| compound | space group | functional | shear modulus [GPa] |
|---|---|---|---|
| IrS2SeSr4 | No. 10 | ML-r2SCAN+rVV10 | 29.1 |
| AsInSe3 | No. 166 | ML-r2SCAN+rVV10 | 18.6 |
| AuLa3Ni8 | No. 160 | ML-r²SCAN | 36.1 |
| Ga28Mg11Y36Zn2 | No. 22 | ML-r²SCAN | 42.0 |
| N4Rb2ReY | No. 7 | ML-r²SCAN | 18.9 |
| InN2Y4 | No. 63 | ML-r²SCAN | 65 |
| InNb4Se4Te5Tm | No. 25 | ML-r²SCAN | 23.2 |
| BiLi3MnO6 | No. 5 | ML-r2SCAN+U | 48.7 |
| Ag2Ba2F2SSe | No. 51 | ML-r2SCAN+rVV10 | 26.2 |
| Cr2O6Pd | No. 136 | ML-r²SCAN | 102 |
| Au2Tc | I4/mmm | ML-r²SCAN | 41.2 |
| CoFe3Rh4 | No. 123 | ML-r²SCAN | 92 |
| Ba2PbSi | No. 122 | ML-r²SCAN | 15.4 |
| Pt8S | No. 139 | ML-r²SCAN | 43.9 |
| CaMn2NbO8Ta | No. 62 | ML-r2SCAN+U | 73 |
| BeSe8Sr4Zn3 | No. 81 | ML-r2SCAN+rVV10 | 23.8 |
| Li9Cr2Ni3O16 | C2/m | ML-r²SCAN | 72 |
| ClFe3Li4O12Si3 | No. 218 | ML-r²SCAN | 29.4 |
| CrS24Sc24Se23 | No. 1 | ML-r²SCAN | 28.3 |
| Al2MgTe4 | No. 25 | ML-r2SCAN+rVV10 | 16.1 |
| DyMnPt2 | No. 11 | ML-r²SCAN | 41.8 |
| CuGe2MgO6 | No. 15 | ML-r²SCAN | 55 |
| Na2ZnSn | P63/mmc | ML-r2SCAN+rVV10 | 22.3 |
| BaNi5Sb3Ru | R3m | ML-r²SCAN | 33.3 |
| AuCLa2Pt | No. 123 | ML-r²SCAN | 34.6 |
| Ba2F2In3RhV7 | No. 123 | ML-r²SCAN | 33.2 |
| AgTi2FeAl2Ga2 | P-4m2 | ML-r²SCAN | 60 |
| Sc8Bi3Te4S | R-3m | ML-r²SCAN | 40.0 |
| K2La4Ta2ZnO17 | P-1 | ML-r²SCAN | 32.3 |
| Al4Cr4Cu2As5Ir5 | Fm-3m | ML-r²SCAN | 60 |
| MoN4Zn3 | No. 31 | ML-r2SCAN+rVV10 | 66 |
| O16WZr7 | No. 1 | ML-r²SCAN | 102 |